Calculated results with some random noise added

Q: What does approximate HSE give for a V(Hf)-Zr(Hf) pair in monoclinic hafnium(IV) oxide (remark: Zr_Hf–v_Hf(-4) may not be converged; v_Hf(-4) may not be converged)?
A: The binding energy (positive if they attract) (Zr_Hf(0) + v_Hf(-4) → Zr_Hf–v_Hf(-4)) is 0.75 eV.